Surrogate-model predictions

wurtzite GaN, (Y_Ga + Ge_Ga) complex
functional: ML-predicted HSE06
pairing energy (isolated defects minus complex) for (Ge_Ga–Y_Ga) (q = +1) from Ge_Ga (q = +1) + Y_Ga (q = 0): 0.06 eV

HfO2 (Pca21), Ti on Hf's site next to interstitial Na
functional: estimated HSE06
remark: shallow levels aren't counted
charge-state transition level (+2/+1) referenced to the VBM: 0.42 eV

α-quartz SiO2 (#154), (Na_i + Be_Si) complex
functional: estimated HSE06
pairing energy (isolated defects minus complex) for (Be_Si–Na_i) (q = +1) from Be_Si (q = 0) + Na_i (q = +1): 0.67 eV

α-quartz GeO2, interstitial Cr diffusion, charge state +1
functional: ML-HSE06
migration barrier: 0.34 eV

tetragonal ZrO2, interstitial Ag diffusion, charge state 0
functional: ML-r²SCAN
migration barrier: 1.37 eV

4H-SiC (#186), (Na_i + P_Si) complex
functional: estimated HSE06
pairing energy (isolated defects minus complex) for neutral defects: 0.29 eV

wurtzite AlN, interstitial S diffusion, charge state +2
functional: ML-predicted HSE06
migration barrier: 1.74 eV